Output of a DFT surrogate for known or invented materials (not simulated directly).

ML-HSE06 run on BaTi4O9 [Pmmn], substitutional Nb on the Ti site (Nb_Ti) (remark: further charges may be stable) finished: (0/−) CTL above the VBM = 4.30 eV